# Surrogate-model predictions for materials that may not exist

Within ML-r2SCAN+rVV10 with HSE06 band edges, anti-K2NiF4-type Ca4Bi2O (001) on top of Zn4Sb2O (001) [I4/mmm] is found to have a valence offset (film less substrate) of 0.0 eV.